Ba5Te6Y [No. 12]
functional: ML-r²SCAN+rVV10
unscreened plasma frequency: 2.19 eV

BaGeHo [No. 156]
functional: ML-DFT-r2SCAN
remark: 4f levels left out
predicted electronic band gap: 0.00 eV

ScCl3 [C2/m]
functional: ML-r²SCAN and r²SCAN+rVV10
static dielectric constant ε0: 6.26

RaLaNiRuO6 [I-4], (120) surface
functional: ML-r²SCAN+U
E_vac − E_VBM: 4.50 eV

PZT 75/25 (Pb4Zr3TiO12) [No. 160]
functional: ML-DFT-HSE06
static dielectric constant ε0: 84

Ru (0001) in contact with orthorhombic perovskite-structured LaScO3 (010)
functional: ML-r²SCAN+rVV10 with HSE06 band edges
Schottky barrier Φn: 3.04 eV

ZrS3 (001)/MoSe2 (0001) heterojunction
functional: ML-r²SCAN+rVV10 with HSE06 band edges
Ev(film) - Ev(substrate): -1.36 eV

P-6m2 WN(0001) on P4/mmm NbIr(101)
functional: ML-r²SCAN+rVV10
remark: this method failed a lab check
ideal work of separation: 6.03 J/m^2

β-AlInxGa1−xO3 (x = 0.5)–β-Al0.25In0.5Ga1.25O3 heterointerface, coherently strained to (010)-oriented β-Al1.25Ga0.75O3
functional: an ML model of a dielectric-dependent hybrid+SOC
remark: this method failed a lab check
Ev(first layer) - Ev(second layer): -0.19 eV

Na2Tl4Cr2MoF15 [P-3m1]
functional: ML-r²SCAN+U+rVV10 and HSE06
static dielectric constant ε0: 14.4

rubidium magnesium fluoride (RbMgF3) [No. 194], substitutional Cr impurity at the Mg site, in the growth that favours it most
functional: ML-r²SCAN with HSE06 band edges
remark: further charges may be stable
formation energy with the Fermi level at midgap: -0.23 eV

CoCr6Ir5NiPd3Ru [No. 99]
functional: ML-DFT-r2SCAN
bulk modulus B0: 212 GPa

Al3NbO7 [No. 20]
functional: ML-r²SCAN, quasi-harmonic to first order
direction-averaged linear expansion coefficient αL(300 K) computed with the r2SCAN functional: 4.0 ppm/°C

As2Mg [No. 136]
functional: ML-DFT-r2SCAN
mean linear CTE at 300 K: 8.0 ppm/°C

Ba2N2Nb2O5Sr [No. 139]
functional: ML-DFT-HSE06
predicted electronic band gap: 1.47 eV

ML BiOBr in contact with 1T-TaSe2
functional: ML-r²SCAN+rVV10
unrelaxed W_sep: 0.23 J/m^2